# Values estimated by a neural network for possibly hypothetical materials (not first-principles results)

- melt-quenched amorphous Si–La–O–N (24.6 at.% Si, 13.2 at.% La, 48.5 at.% O and 13.7 at.% N): ML-r2SCAN+rVV10 (remark: a learned potential made the glass) formation energy -2.84 eV atom⁻¹
- H-terminated diamond(110)–TiAl₂ interface: ML-r2SCAN meta-GGA interfacial energy σ 0.91 J/m²
- HfThC₃ [P3₂], (022̄1) surface plane: an ML model of the study of adsorption in HSE06+D4 (starting from r2SCAN's structures) ΔE_S* (HSE06+D4) -3.09 eV
- tetragonal platinum(II) sulfide (101) on a rhombohedral alumina(011̄2) substrate, fit 2: ML-r2SCAN+rVV10 (remark: this method failed a lab check) work of separation 0.88 J/m²
- amorphous La0.6Er0.4O1.7 on GaN: ML-r2SCAN with hybrid band edges (remark: a learned potential made the glass; this method failed a lab check; 4f levels left out) conduction band offset (CBO, La₀.₆Er₀.₄O₁.₇ minus GaN) 1.68 eV
- LiCu₂TaTe₂S₂ [P222]: ML-r2SCAN meta-GGA electronic contribution to the dielectric constant from r2SCAN 5.75
- Li₃Al₃Se₂O₁₂ [Ia3̄d], evaluated at temperature T = 300 K: ML-r2SCAN+U lattice thermal conductivity without isotope scattering 7.5 W/mK
- melt-quenched amorphous GeAsTeSe (atomic ratio Ge:As:Te:Se = 19:34:39:8): ML-r2SCAN+D3 (remark: a learned potential made the glass) estimated bandgap without tail states 1.10 eV
- TiMnRhIr [F4̄3m], (110) surface plane: ML-r2SCAN meta-GGA work function 4.61 eV
- amorphous Si79La16Al5 oxynitride with 19% N: ML-r2SCAN meta-GGA (remark: a learned potential made the glass) formation energy -2.65 eV atom⁻¹
- interface between osmium(0001) and lanthanum oxybromide (001) (matlockite type): ML-r2SCAN+rVV10 with HSE06 band edges n-SBH 1.73 eV
- ordered Al₀.₅In₀.₅GeS₃ [P2₁/c]: ML-r2SCAN meta-GGA electronic contribution to the dielectric constant from r2SCAN 6.11
- NaBF₄ [I4̄]: ML-r2SCAN meta-GGA estimated band gap 7.71 eV
- BaSrMgAs₂ [Cmc2₁]: ML-r2SCAN meta-GGA direction-averaged phonon thermal conductivity of the isotopically pure crystal at 300 K from the Boltzmann transport equation with r2SCAN 2.22 W/mK
- RbAlO2 [Fd-3m]: ML-r2SCAN meta-GGA clamped-ion dielectric permittivity ε(∞) 2.68
- DyNi₆Si₄ [P6/mmm]: ML-r2SCAN, quasi-harmonic to first order direction-averaged linear expansion coefficient α_L(300 K) computed with the r2SCAN functional 10.9 10⁻⁶/K